Task: estimate the ML-r2SCAN+U result for the Ga2Fe2Bi2O9(041) surface (Pbam) (from the bulk band edges).
Answer: ionization energy 6.27 eV

Task: estimate the ML-r2SCAN+rVV10 with HSE06 band edges result for the YF3(111)/Cu(001) interface.
Answer: electron barrier 4.02 eV

Q: What does ML-r²SCAN give for Zn11Dy (I41/amd)?
A: The plasma frequency is 4.07 eV.

Task: estimate the ML-r2SCAN+rVV10 result for amorphous Si89Ca11 oxynitride with 6% N (remark: a learned potential made the glass).
Answer: Young's modulus 75 GPa

Task: estimate the ML-r²SCAN result for Au3Pd4Sb (I4/mmm).
Answer: plasma frequency 5.08 eV

Q: What does ML-r2SCAN+rVV10 with HSE06 band edges give for Fm-3m YP(100)/P63/mmc GaS(0001) (remark: this method failed a lab check)?
A: The electron barrier is 0.29 eV.

Task: estimate the ML-r2SCAN+rVV10 result for the B-ended ReB2(0001)/W(110) interface (remark: this method failed a lab check).
Answer: work of separation 4.86 J/m²

Q: What does ML-r²SCAN give for amorphous Si45Y29Ta22Ti4 oxide (remark: a learned potential made the glass)?
A: The formation energy is -3.19 eV/atom.

Q: What does ML-r2SCAN+U give for Cr2CuBiO8 (P-1)?
A: The mean electron mass is 2.51 m_e.

Task: estimate the ML-r²SCAN result for the (010) surface of C18H10N2S2 (Pmn21).
Answer: ionization energy 5.16 eV

Task: estimate the ML-r²SCAN result for the (201) surface of Sc15Al3Ga2C15 (P4/mbm).
Answer: adsorption energy of S by r2SCAN -3.29 eV

Task: estimate the ML-r²SCAN result for amorphous Y80Zr20 oxide (remark: a learned potential made the glass).
Answer: static dielectric constant 19.6